# Values estimated by a neural network for possibly hypothetical materials (not simulated directly)

[ML-r2SCAN] Zr4MnPdP2 (Cmce): elastic stiffness C66 = 70.1 GPa